Surrogate-model predictions

{"formula": "wurtzite ZnO", "sg": "P63mc", "case": "C on O's site next to Mg on Zn's site", "xc": "ML-estimated DFT-HSE06", "binding energy (C_{O}•• + Mg_{Zn}× → (C_{O}-Mg_{Zn})••, > 0 is attractive) [eV]": -0.09}
{"formula": "monoclinic HfO₂", "case": "Al dopant on a Hf site adjacent to the N interstitial (Al_{Hf}–Nᵢ)", "xc": "ML-estimated DFT-HSE06", "binding energy (Fermi level at the host's own trapped hole's level, > 0 is attractive) [eV]": 2.31}
{"formula": "beta-Si3N4", "sg": "P63/m", "case": "Te on N's site next to Zr on Si's site", "xc": "ML-DFT-HSE06", "binding energy (Fermi level at the conduction band minimum, > 0 is attractive) [eV]": 0.54}
{"formula": "monoclinic ordered Hf₀.₅Zr₀.₅O₂", "sg": "No. 7", "case": "As dopant on an O site adjacent to a Sc dopant on a Zr site (As_{O}–Sc_{Zr}), ordered alloy phase", "xc": "ML-DFT-HSE06", "binding energy (Fermi level at the host's own trapped hole's level, > 0 is attractive) [eV]": 1.42}
{"formula": "InP", "case": "W dopant on an In site adjacent to the C interstitial (W_{In}–Cᵢ)", "xc": "ML-estimated DFT-HSE06", "binding energy (neutral pair from neutral constituents, > 0 is attractive) [eV]": 1.59}
{"formula": "rutile SnO2", "sg": "P42/mnm", "case": "Be on Sn's site next to Ta on Sn's site", "xc": "ML-DFT-HSE06", "binding energy (Fermi level in the middle of the gap, > 0 is attractive) [eV]": 1.29}
{"formula": "monoclinic GaInO₄Zn", "sg": "No. 10", "case": "Sn dopant on an In site adjacent to a Ta dopant on a Zn site (Sn_{In}–Ta_{Zn}), ordered alloy phase", "xc": "ML-estimated DFT-HSE06", "binding energy (Sn_{In}• + Ta_{Zn}••• → (Sn_{In}-Ta_{Zn})••••, > 0 is attractive) [eV]": -0.79}
{"formula": "4H-CSi", "case": "O dopant on a Si site adjacent to the F interstitial (O_{Si}–Fᵢ)", "xc": "ML-DFT-HSE06", "binding energy (Fermi level in the middle of the gap, > 0 is attractive) [eV]": 2.46}
{"formula": "cuprite (Cu₂O)", "case": "As dopant on a Cu site adjacent to a vacancy on the O sublattice (As_{Cu}–V_{O})", "xc": "ML-predicted DFT-HSE06", "binding energy (As_{Cu}• + V_{O}× → (As_{Cu}-V_{O})•, > 0 is attractive) [eV]": 0.41}
{"formula": "Si", "case": "B at a substitutional site adjacent to Mg at a substitutional site (B_{Si}–Mg_{Si})", "xc": "surrogate DFT-HSE06", "binding energy (B_{Si}′ + Mg_{Si}′ → (B_{Si}-Mg_{Si})′′, > 0 is attractive) [eV]": 0.01}
{"formula": "quartz (O₂Si)", "sg": "No. 154", "case": "C interstitial adjacent to the H interstitial (Cᵢ–Hᵢ)", "xc": "ML-estimated DFT-HSE06", "binding energy (Cᵢ× + Hᵢ× → (Cᵢ-Hᵢ)×, > 0 is attractive) [eV]": 3.37}
{"formula": "cubic O₃Sc₂", "case": "I dopant on an O site adjacent to a Mo dopant on a Sc site (I_{O}–Mo_{Sc})", "xc": "ML-predicted DFT-HSE06", "binding energy (I_{O}′ + Mo_{Sc}× → (I_{O}-Mo_{Sc})′, > 0 is attractive) [eV]": 1.6}